Surrogate-model predictions

| Compound | Symmetry | System | Theory | Remark | Result |
|---|---|---|---|---|---|
| BN | F-43m | nearest-neighbor pair of an extra, interstitial K atom and S on the N site | ML-estimated HSE06 | - | binding energy at E_F = mid-gap -0.99 eV |
| wurtzite AlN | - | substitutional C on the N sublattice next to a N_i interstitial | ML-predicted HSE06 | - | binding energy (positive if they attract) (between neutral defects) 2.75 eV |
| HfO2 | Pca21 | tungsten on the hafnium site paired with a Ni_i interstitial | surrogate HSE06 | - | binding energy of the pair in charge state +3 0 eV |
| 4H-SiC | - | complex of O in place of one C atom and a Na interstitial | ML-estimated HSE06 | - | pair binding energy for a Fermi level at mid-gap -0.3 eV |
| diamond | - | nearest-neighbor pair of a Co atom at an interstitial site and Ba in place of one C atom | ML-predicted HSE06 | shallow levels aren't counted | 0/-1 ionization level above the VBM 2.56 eV |
| InGaZnO4 | P2/m | complex of substitutional phosphorus on the gallium sublattice and scandium substituting for gallium, an ordered alloy | ML-estimated HSE06 | - | binding energy (positive if they attract) (between neutral defects) 0.22 eV |
| monoclinic ZrO2 | - | Ca_Zr-Cu_i complex | surrogate HSE06 | - | binding energy for all-neutral constituents 5.79 eV |
| anatase TiO2 | - | La occupying one Ti site directly beside a single Mg atom replacing Ti | surrogate HSE06 | - | binding energy (positive if they attract) (La_Ti(-1) + Mg_Ti(-2) → La_Ti–Mg_Ti(-3)) -0.13 eV |
| sapphire (Al2O3) | - | 1NN complex of Na on the Al sublattice with the F_i defect | ML-estimated HSE06 | - | binding energy for all-neutral constituents 1.51 eV |
| GaAs | F-43m | interstitially diffusing Sn, q = +1, zinc-blende | ML-predicted HSE06 | - | diffusion barrier 1.13 eV |
| bixbyite In2O3 | - | Ca on In's site next to Ge on In's site | surrogate HSE06 | - | binding energy associated with Ca_In(0) + Ge_In(+1) → Ca_In–Ge_In(+1) 0.4 eV |
| rock-salt MgO | - | Sn_Mg–V_Mg pair [-2] | estimated HSE06 | - | migration barrier 2.46 eV |
| rhombohedral LaAlO3 | - | Fe(i) in the +3 charge state | estimated r2SCAN | - | diffusion barrier 2.11 eV |